ML estimates (not simulated directly).

| Compound | Space group | Functional | Hole effective mass along the c axis [m₀] |
|---|---|---|---|
| Na2MnS2 | Ibam | ML-r²SCAN+rVV10 | 2.28 |
| CuC6H5 | Cmcm | ML-r²SCAN+rVV10 | 1.06 |
| NbO(PO4) | Pnma | ML-r2SCAN meta-GGA | 6.8 |
| InVBr3 | Pnma | ML-r²SCAN+U | 8.9 |
| YAuAs2Te6 | P-31c | ML-r²SCAN+rVV10 | 0.81 |
| C8H16B4O2 | P-42m | ML-r²SCAN+rVV10 | 7.0 |
| K2Pt3USe6 | Fmmm | ML-r²SCAN+rVV10 | 3.0 |
| K3H3I2Cl4 | I4/mcm | ML-r²SCAN+rVV10 | 4.4 |
| Ba3MgSn2 | Ibam | ML-r2SCAN meta-GGA | 0.53 |
| Si8H8CuF6Gd4Sb | P-1 | ML-r²SCAN+rVV10 | 2.22 |
| RuCl3F | Pmma | ML-r²SCAN+rVV10 | 6.1 |
| BaLuCuSeS2 | Cmcm | ML-r2SCAN meta-GGA | 1.23 |
| Hf14Nb3Cr2Te2O44 | P21 | ML-r2SCAN meta-GGA | 12.6 |
| KFePH | P3m1 | ML-r2SCAN meta-GGA | 6.1 |
| CrTi2V2O8 | Pc | ML-r2SCAN meta-GGA | 8.0 |
| CaH2 | Ibam | ML-r2SCAN meta-GGA | 0.91 |
| Mg2Nb2O7 | P-1 | ML-r2SCAN meta-GGA | 4.8 |
| Ac4Y3ScAg8Se16 | P2_1 | ML-r²SCAN+rVV10 | 0.71 |
| Li2ZrSe2O | Immm | ML-r2SCAN meta-GGA | 1.62 |
| Ca2Bi2O5 | Ima2 | ML-r2SCAN meta-GGA | 0.63 |
| Rb2U2S5 | Cmce | ML-r²SCAN+rVV10 | 5.1 |
| MgScLiSe3 | Cmcm | ML-r²SCAN+rVV10 | 0.61 |
| YAgS2 | P212121 | ML-r2SCAN meta-GGA | 0.87 |
| ThOsH6 | R-3m | ML-r2SCAN meta-GGA | 1.95 |
| Ho2PdS4 | Pca21 | ML-r2SCAN meta-GGA | 1.77 |
| CaMnOSe | Cmc2_1 | ML-r2SCAN meta-GGA | 4.4 |
| BiAgP2Se6 | C2/c | ML-r²SCAN+rVV10 | 1.30 |
| Rb3Mg2ICl6 | I4/mmm | ML-r²SCAN+rVV10 | 11.0 |
| Mg5Be10Zn3Cd2Te20 | P3m1 | ML-r²SCAN+rVV10 | 8.9 |
| NaLi2YP2 | P-3m1 | ML-r2SCAN meta-GGA | 0.193 |
| RbNaAl2Cl8 | R-3 | ML-r²SCAN+rVV10 | 11.4 |
| K2SnOF4 | Cmcm | ML-r²SCAN+rVV10 | 5.0 |